Estimated by a model fitted to DFT

GaN (space group P63mc), Cu migration by the interstitial mechanism, wurtzite, charge +2 | ML-estimated r²SCAN | migration barrier: 0.83 eV
wurtzite BeO (space group P63mc), Mo on Be's site next to Ti on Be's site | ML-estimated HSE06 (remark: shallow levels aren't counted) | trap depth E_c − E_t (4+/3+): 6.91 eV
polar orthorhombic hafnium dioxide (space group Pca21), V_{O}–Lu_{Hf} center | ML-HSE06 (remark: shallow levels aren't counted) | trap level E_t − E_v (+/0): 3.94 eV
4H-SiC (space group P63mc), F on C's site next to S on C's site | ML-predicted HSE06 (remark: shallow levels aren't counted) | trap level E_t − E_v (3+/2+): 1.85 eV
CdTe (cadmium(II) telluride), migration of the Sn_{Cd}–V_{Cd} pair, q = 0 | ML-estimated HSE06 | migration barrier: 1.48 eV
2H-MoS2 (space group P63/mmc), Nb on Mo's site next to Ti on Mo's site | surrogate HSE06 (remark: shallow levels aren't counted) | trap depth E_c − E_t (2-/3-): 0.3 eV
Ge (germanium), Zn_{Ge}–Zn_{Ge} center | ML-estimated HSE06 | E_b for E_F at the VBM (positive means attraction): -0.11 eV
α-aluminium oxide, Li_{Al}–C_{Al} center | ML-estimated HSE06 | E_b for C_{Al}^{••} + Li_{Al}^{•} → (C_{Al}–Li_{Al})^{•••} (positive means attraction): 0.92 eV